Machine-learning estimates, not calculations

The Ca(Zn)–Li(Zn) pair in IGZO (space group P2/m) (alloy in an ordered configuration) was studied in estimated HSE06 hybrid DFT (remark: shallow levels aren't counted), where its acceptor ionization energy (1-/0) equals 0.71 eV.
Within ML-predicted HSE06 hybrid DFT, the F(O)–Na(i) pair in alpha-quartz silica (space group P3_221) (remark: shallow levels aren't counted) is found to have a (0/2+) charge transition level above the VBM of 3.79 eV.
Cu on Al's site next to Na on Al's site in α-Al2O3 (space group R-3c) was studied in surrogate HSE06 hybrid DFT (remark: shallow levels aren't counted), where its (0/1+) charge transition level above the VBM equals 0.63 eV.
Within ML-estimated HSE06 hybrid DFT, Ge on Si's site next to Na on Si's site in beta-Si3N4 (space group P63/m) (remark: shallow levels aren't counted) is found to have an acceptor ionization energy (1-/0) of 1.03 eV.
Within estimated r2SCAN meta-GGA, H(i) migration in rutile germanium dioxide (space group P4_2/mnm) (singly negative) is found to have a migration barrier of 0.8 eV.
W(i) migration in bixbyite scandium oxide (space group Ia-3) (net charge +4) was studied in ML-estimated HSE06 hybrid DFT, where its migration barrier equals 2.41 eV.
The Te(O)–Ni(i) pair in ferroelectric orthorhombic hafnium oxide was studied in ML-estimated HSE06 hybrid DFT (remark: shallow levels aren't counted), where its (2+/4+) charge transition level below the CBM equals 4.53 eV.
Within ML-estimated HSE06 hybrid DFT, the C(As)–Fe(Ga) pair in zinc-blende gallium arsenide (remark: shallow levels aren't counted) is found to have a (2-/1-) charge transition level above the VBM of 0.93 eV.
Within ML-estimated HSE06 hybrid DFT, the Sc(Y)–N(i) pair in cubic yttrium oxide is found to have a complex binding energy for Sc(Y)⁰ + N(i)²⁺ -> (Sc(Y)–N(i))²⁺ (> 0 is attractive) of 0.55 eV.
Ge(i) migration in bixbyite indium oxide (space group Ia-3) (net charge +4) was studied in ML-r2SCAN meta-GGA, where its migration barrier equals 1.49 eV.
The Ag(Si)–Ru(Ge) pair in zinc-blende SiGe (alloy in an ordered configuration) was studied in ML-predicted HSE06 hybrid DFT, where its complex binding energy for neutral defects (> 0 is attractive) equals 1.96 eV.
The Cl(O)–Be(i) pair in beta-gallium oxide (space group C2/m) was studied in ML-predicted HSE06 hybrid DFT, where its complex binding energy for Cl(O)¹⁺ + Be(i)²⁺ -> (Cl(O)–Be(i))³⁺ (> 0 is attractive) equals -0.77 eV.
The Ga(Si)–I(C) pair in 4H-silicon carbide was studied in estimated HSE06 hybrid DFT (remark: shallow levels aren't counted), where its (0/1+) charge transition level above the VBM equals 2.39 eV.
Within surrogate HSE06 hybrid DFT, the La(Hf)–v(Zr) pair in HZO (space group Pc) (alloy in an ordered configuration) (remark: shallow levels aren't counted) is found to have a (3-/2-) charge transition level below the CBM of 3.67 eV.
Within surrogate HSE06 hybrid DFT, the Ga(Zr)–Hf(Si) pair in zircon-type ZrSiO4 (remark: shallow levels aren't counted) is found to have a (0/1+) charge transition level above the VBM of 0.5 eV.
The C(i)–F(i) pair in cubic diamond (carbon) was studied in ML-predicted HSE06 hybrid DFT, where its complex binding energy for neutral defects (> 0 is attractive) equals 3.95 eV.